Predictions of a model fitted to DFT for materials that may not exist.

RhPb on AlSb(110)
functional: ML-r2SCAN
interface energy per unit area: 0.04 J m⁻²

Nb3Sb on N-terminated diamond(111)
functional: ML-r2SCAN
interface energy per unit area: 4.49 J m⁻²

Nb3Ga2 on diamond(100)
functional: ML-r2SCAN
interface energy per unit area: 4.26 J m⁻²

RhBi2 on AlGaN2(0001)
functional: ML-r2SCAN
interface energy per unit area: 1.70 J m⁻²

Mn5Si3 on ZnS(001)
functional: ML-r2SCAN
interface energy per unit area: 2.47 J m⁻²

MoNi3 on diamond(110)
functional: ML-r2SCAN
interface energy per unit area: 3.81 J m⁻²

Au5Sn on InAlP2(001)
functional: ML-r2SCAN
interface energy per unit area: 0.27 J m⁻²

TaAl3 on CdS(10-10)
functional: ML-r2SCAN
interface energy per unit area: 0.81 J m⁻²

V3Pt on Si(001)
functional: ML-r2SCAN
interface energy per unit area: 0.73 J m⁻²

NbC on Ga2AsSb(001)
functional: ML-r2SCAN
interface energy per unit area: 0.98 J m⁻²

TaCr2 on GaN(0001)
functional: ML-r2SCAN
interface energy per unit area: 1.15 J m⁻²

Sc3CoC4 on AlP(110)
functional: ML-r2SCAN
interface energy per unit area: 0.20 J m⁻²

OsO2 on InAs(110)
functional: ML-r2SCAN
interface energy per unit area: -1.10 J m⁻²

ZrNi2Si2 on AlGaN2(10-10)
functional: ML-r2SCAN
interface energy per unit area: 1.40 J m⁻²

IrGe on AlGaAs2(001)
functional: ML-r2SCAN
interface energy per unit area: 0.98 J m⁻²

PdSi on diamond(111)
functional: ML-r2SCAN
interface energy per unit area: 3.26 J m⁻²